Learned estimates of DFT results for possibly hypothetical materials:

We ran ML-r²SCAN on Zr4Sb2PdRuPt4 in I-42d (remark: without LO-TO splitting) and found that its highest-frequency Γ mode without LO–TO splitting is 223 1/cm.
When amorphous Si63Ti21La16 oxide is calculated with an ML model of a learned potential, the density (d) is 3.17 g/cm³.
We ran an ML model of a dielectric-dependent hybrid with spin–orbit coupling on the BaSnO₃/Pb₀.₅Sr₀.₅ZrO₃ heterojunction, coherently strained to (001)-oriented SrHf₀.₅Ti₀.₅O₃ (remark: this method failed a lab check) and found that its valence band step from the second layer to the first layer is -1.63 eV.
We ran ML-HSE06 with spin–orbit coupling on the In₀.₃₇₅Ga₀.₆₂₅As₀.₇₅P₀.₂₅/Al₀.₆₂₅Ga₀.₃₇₅As₀.₂₅Sb₀.₇₅ heterojunction, coherently strained to (001)-oriented Al₀.₉₃₇₅Ga₀.₀₆₂₅As (remark: this method failed a lab check) and found that its conduction band step from the first layer to the second layer is 0.34 eV.